ML estimates for materials that may not exist (not first-principles results)

- N2O2SiY2(2-21) slab in #2, from the bulk band edges: ML-HSE valence band maximum below the vacuum level 5.6 eV
- Cu3NbSe4 in P-43m, (211) surface, from the bulk band edges: ML-HSE valence band maximum below the vacuum level 5.4 eV
- Mg2Na14O9(0001) slab in #147, from the bulk band edges: ML-r2SCAN+U valence band maximum below the vacuum level 3.0 eV
- Sr2GeS4 in Ama2, (100) surface, from the bulk band edges: ML-HSE valence band maximum below the vacuum level 5.6 eV